- amorphous Fe64Pd15Y21: ML-r²SCAN (remark: a learned potential made the glass; the modulus is about 15% above a fully relaxed glass's) elastic modulus (E) 83 GPa
- amorphous aluminum boron oxide (B/(Al+B) = 0.14): ML-r2SCAN+rVV10 (remark: a learned potential made the glass) elastic modulus (E) 150 GPa
- a-Ge–Si–Sb (24 at.% Ge, 69 at.% Si and 7 at.% Sb): ML-r2SCAN+rVV10 (remark: a learned potential made the glass) elastic modulus (E) 90 GPa
- Ta–Hf–Si–B metallic glass (69 at.% Ta, 5 at.% Hf, 19 at.% Si and 7 at.% B): ML-r²SCAN (remark: a learned potential made the glass; the modulus is about 15% above a fully relaxed glass's) elastic modulus (E) 186 GPa